Estimates, from a fitted model

For each compound: ML-estimated band gap [eV]; ML-estimated heat of formation [eV/at.]; ML-estimated thermal conductivity [W/(m K)]; ML-estimated volume per atom [Å³/atom]; ML-estimated bulk modulus [GPa]
Ca0.1Tb0.9MnO3: 1.40 -3.01 2.85 11.50 170
In2Bi3Se6.3S0.7I: 1.23 -0.45 0.443 28.2 33
Ge0.8Ti0.2O2: 3.77 -2.19 6.6 10.04 200
Cd0.96Hg0.04Se: 1.54 -0.71 3.63 28.1 52
Rb2NiSnSe4: 1.05 -0.81 0.80 30.3 19
In0.53Ga0.47Bi0.18As0.82: 0.35 -0.26 3.33 26.5 66
Zn0.75Ba0.25Se: 2.68 -1.21 1.18 25.2 48
SrMn0.15Mg0.85SnSe4: 1.77 -1.22 0.82 28.3 36
AsAg7O6: 1.46 -0.53 1.04 14.78 79
CaAs2F12: 7.96 -2.64 1.61 14.36 16
K2PtO2: 2.12 -1.27 2.95 16.98 68
LaMg3Re6As17: 0.41 -0.32 2.52 18.69 110
K4Cr3Ag6AuS13: 1.48 -0.65 0.55 23.5 32
Sr0.96La0.04SnO3: 4.44 -2.63 3.82 13.21 160
Ge0.99I0.01Sb2Se8Sr3: 1.09 -1.11 0.462 27.8 36
Bi2.85In0.15BTeO9: 2.71 -1.55 1.32 13.91 74
Zn0.9Mg0.1Se: 2.77 -0.92 5.3 23.0 63
AgN4S4Cl2: 2.65 0.26 1.26 19.41 14
BaFe1.73V0.06Se3: 0.26 -1.08 1.25 25.3 31
K0.4Ag0.6RhO2 (R-3m): 1.52 -0.93 3.95 12.71 140
Tm2O2Te: 2.08 -3.25 4.04 18.51 90
H2As2PdO7: 2.53 -1.20 4.56 12.34 28
WBr2O2: 2.20 -1.44 1.93 22.6 28
PrSBr: 3.11 -2.37 1.00 27.7 45
Tl2Ru2O7: 0.41 -1.03 3.84 11.98 200
CoNb3O9: 2.03 -2.61 2.13 11.36 170
BaAl2Se4: 4.19 -1.56 1.41 28.5 32
Ba1.88Sr0.12YInTe5 (Cmc21): 1.35 -1.46 0.63 35.5 32
Ca3MgS4 (P63mc): 4.23 -2.26 5.1 21.9 62
K2NaVF6: 3.36 -3.21 2.05 14.40 45
Si2Nd4CuO11: 2.95 -3.32 2.77 13.03 130
BiAlTeSe2: 0.83 -0.57 0.71 28.6 32